Li8CoNi10N [P4/mmm] by ML-r2SCAN => transverse sound speed 3.10 km/s
LiDy4Bi3PtS12 [P-1] by ML-r2SCAN+SOC => valence spin splitting 0.00 meV